Predictions of a model fitted to DFT.

With ML-r2SCAN+U, we obtain for ZnMgPt2O6 (zinc magnesium platinum oxide) [Cmmm] a bulk modulus K of 196 GPa.